For MgAgN, the room-temperature ML-estimated lattice component of the thermal conductivity is 4.39 W m⁻¹ K⁻¹.